Estimates for ideal, clean interfaces

LaMg(100) grown on Ru(0001) by estimated r²SCAN+rVV10 -> interfacial work of separation 3.34 J m⁻²
I4/mmm Gd2BiO2(001) on Fm-3m Al(100) by estimated r²SCAN+rVV10 -> interfacial work of separation 2.23 J m⁻²
C2/m TiO(20-1) on Pm-3m Pd3Sn(100) by estimated r²SCAN+rVV10 -> interfacial work of separation 3.13 J m⁻²
Pd<sub>20</sub>Te<sub>7</sub>(11-20) grown on tetragonal MoO<sub>2</sub>(100) by estimated r²SCAN+rVV10 -> interfacial work of separation 0.89 J m⁻²
TaN(11-20) [P-62m] grown on Ag(100) by estimated r²SCAN+rVV10 -> interfacial work of separation 1.58 J m⁻²
In(110) grown on CaMg<sub>2</sub>Sb<sub>2</sub>(0001) by estimated r²SCAN+rVV10 (remark: this method failed a lab check: work of separation) -> interfacial work of separation 0.68 J m⁻²
ZrTe(10-10) grown on Sr<sub>3</sub>BiN(100) by estimated r²SCAN+rVV10 (remark: this method failed a lab check: work of separation) -> interfacial work of separation 0.87 J m⁻²
Al(100) grown on Hf(10-10) by estimated r²SCAN+rVV10 -> interfacial work of separation 3.24 J m⁻²
P6/mmm FeSn(10-10) on Pnma PdSi(011) by estimated r²SCAN+rVV10 -> interfacial work of separation 2.14 J m⁻²
AuSn(0001) grown on HfSi<sub>2</sub>(010) by estimated r²SCAN+rVV10 -> interfacial work of separation 2.99 J m⁻²
GaP(110) grown on Cu<sub>2</sub>S(100) by estimated r²SCAN+rVV10 -> interfacial work of separation 0.79 J m⁻²
Immm V3B4(001) on Pm-3n V3Si(100) by estimated r²SCAN+rVV10 -> interfacial work of separation 5.03 J m⁻²
Hf<sub>5</sub>Te<sub>4</sub>(110) grown on Ni<sub>2</sub>In<sub>3</sub>(0001) by estimated r²SCAN+rVV10 -> interfacial work of separation 1.11 J m⁻²
InTaO<sub>4</sub>(010) (wolframite type) covered by Hf(0001) by estimated r²SCAN+rVV10 (remark: this method failed a lab check: a work of adhesion's change between two substrates) -> interfacial work of separation 3.33 J m⁻²
Na(110) grown on Sr<sub>2</sub>SnS<sub>4</sub>(100) by estimated r²SCAN+rVV10 (remark: this method failed a lab check: work of separation) -> interfacial work of separation 0.92 J m⁻²
ZnAl<sub>2</sub>Se<sub>4</sub>(100) grown on Cs<sub>2</sub>TeBr<sub>6</sub>(100) by estimated r²SCAN+rVV10 -> interfacial work of separation 0.15 J m⁻²
V<sub>2</sub>B<sub>3</sub>(010) grown on CaCl<sub>2</sub>(010) by estimated r²SCAN+rVV10 (remark: this method failed a lab check: work of separation) -> interfacial work of separation 0.86 J m⁻²
cubic GeTe(111) grown on CaMg<sub>2</sub>As<sub>2</sub>(0001) by estimated r²SCAN+rVV10 -> interfacial work of separation 0.74 J m⁻²
P21/c Co2Al9(001) on I4/mmm Pt2Si(100) by estimated r²SCAN+rVV10 -> interfacial work of separation 3.49 J m⁻²
Ta<sub>2</sub>O<sub>5</sub>(111) (B-type pentoxide type) covered by Sr(111) by estimated r²SCAN+rVV10 (remark: this method failed a lab check: a work of adhesion's change between two substrates) -> interfacial work of separation 1.57 J m⁻²
Pb(100) grown on SrCl<sub>2</sub>(111) by estimated r²SCAN+rVV10 (remark: this method failed a lab check: work of separation) -> interfacial work of separation 0.21 J m⁻²
Al<sub>2</sub>SiO<sub>5</sub>(001) (andalusite type) covered by Nb(110) by estimated r²SCAN+rVV10 (remark: this method failed a lab check: a work of adhesion's change between two substrates) -> interfacial work of separation 1.63 J m⁻²
ScSi(010) grown on GaBO<sub>3</sub>(10-11) by estimated r²SCAN+rVV10 (remark: this method failed a lab check: work of separation) -> interfacial work of separation 1.67 J m⁻²
Mg-terminated KMgF<sub>3</sub>(001) (cubic perovskite type) covered by Sr(001) by estimated r²SCAN+rVV10 (remark: this method failed a lab check: a work of adhesion's change between two substrates) -> interfacial work of separation 0.35 J m⁻²
Pd<sub>5</sub>B<sub>2</sub>(100) grown on AlN(11-20) by estimated r²SCAN+rVV10 (remark: this method failed a lab check: work of separation) -> interfacial work of separation 2.25 J m⁻²
ScAs(100) grown on SnSb<sub>2</sub>Te<sub>4</sub>(0001) by estimated r²SCAN+rVV10 (remark: this method failed a lab check: work of separation) -> interfacial work of separation 0.46 J m⁻²
BaF<sub>2</sub>(111) grown on cubic GeTe(111) by estimated r²SCAN+rVV10 -> interfacial work of separation 0.33 J m⁻²
Ni<sub>3</sub>Sn<sub>4</sub>(100) grown on MgCl<sub>2</sub>(0001) by estimated r²SCAN+rVV10 (remark: this method failed a lab check: work of separation) -> interfacial work of separation 0.45 J m⁻²
trigonal SiO<sub>2</sub>(10-11) grown on ZnP<sub>2</sub>(001) by estimated r²SCAN+rVV10 -> interfacial work of separation 1.69 J m⁻²
RhSi(111) grown on Sb<sub>2</sub>Te(0001) by estimated r²SCAN+rVV10 -> interfacial work of separation 1.75 J m⁻²
ThIr<sub>5</sub>(0001) grown on Ir(111) by estimated r²SCAN+rVV10 -> interfacial work of separation 5.54 J m⁻²
ScTaO<sub>4</sub>(11-1) grown on BaS<sub>3</sub>(001) by estimated r²SCAN+rVV10 -> interfacial work of separation 0.72 J m⁻²